Approximate values from a learned model for possibly hypothetical materials (not simulated directly)

ML-r²SCAN+rVV10 run on Si13H11N3O3 (Pc) finished: CBM effective mass = 1.42 m_0
ML-HSE06 with spin-orbit coupling where it matters, over all directions run on CaLu2ZrS6 (#12) finished: CBM effective mass = 0.70 m_0
ML-r²SCAN run on CaPdPt2O6 (Cmmm) finished: CBM effective mass = 2.44 m_0
ML-r²SCAN+U+rVV10 run on MgTiCdBr4Cl3 (#10) finished: CBM effective mass = 11.1 m_0
ML-r²SCAN+U run on AlTa3(VO4)6 (#146) finished: CBM effective mass = 1.88 m_0
ML-r²SCAN run on GaSbO4 (#109) finished: CBM effective mass = 0.246 m_0
ML-r²SCAN+rVV10 run on C8H6IN3O2S4 (#2) finished: CBM effective mass = 5.5 m_0
ML-r²SCAN run on Zr3Au4Sn4 (#121) finished: CBM effective mass = 0.57 m_0
ML-r²SCAN+rVV10 run on Ag2ClF·H2O (#4) finished: CBM effective mass = 0.43 m_0
ML-r²SCAN+rVV10 run on Cs10Li3LuBr4Cl12 (#6) finished: CBM effective mass = 0.48 m_0
ML-r²SCAN run on Li2ZnSnO4 (#10) finished: CBM effective mass = 0.38 m_0
ML-HSE06 with spin-orbit coupling where it matters, over all directions run on Ba2In2O5 (Ima2), carriers: electrons finished: CBM effective mass = 0.32 m_0